Neural-network predictions for real and hypothetical materials (not calculations).

[ML-r2SCAN+rVV10] Ag1 Bi5 Sn2 Te6 (space group Fdd2): formation energy per atom = -0.17 eV per atom
[ML-r2SCANh] Cr1 Mg6 N5 (space group P6_3/mcm): formation energy per atom = -0.82 eV per atom
[ML-r2SCAN] Y8BiSc7O24 (space group P-1): formation energy per atom = -3.67 eV per atom
[ML-r2SCAN] Zn2CuSn3Au6 (space group P21/c): formation energy per atom = -0.09 eV per atom
[ML-r2SCAN+rVV10] Cd1 Cu1 K1 Te2 (space group C2/c): formation energy per atom = -0.61 eV per atom
[ML-r2SCAN] PdIn5S8 (space group F-43m): formation energy per atom = -0.68 eV per atom
[ML-r2SCAN+U] Cs1 La1 O6 Se2 (space group C2/c): formation energy per atom = -1.98 eV per atom
[ML-r2SCAN] As32 B1 Ga1 Mg15 Si15 (space group P1): formation energy per atom = -0.37 eV per atom